Estimates, from a fitted model

compound | ML-estimated band gap [eV]
cesium gadolinium chloride Cs3GdCl6, 5.78
In1.13Al0.87O3 (C2/m), 4.12
Li2CaGe0.7Si0.3, 0.92
AgSc3Sr6Sb4O21, 3.83
cubic zinc lanthanum neodymium selenide ZnLa0.4Nd1.6Se4 (Fd-3m), 1.70
RbH5O3, 6.23
WO1.9S0.1, 1.16
MgSr2Si2Se6O, 3.35
Sb2S0.3Se2.7, 1.17
SnCsICl2, 2.08
cubic Tl2Eu3Ge2S8 (I-43d), 1.93
potassium sodium ytterbium selenide K0.95Na0.05YbSe2, 1.97
lanthanum gadolinium oxide LaGdO3, 5.60
thallium indium aluminum sulfide TlIn0.96Al0.04S2, 2.42
Sr3PN, 1.31
CdLiPSe4, 2.46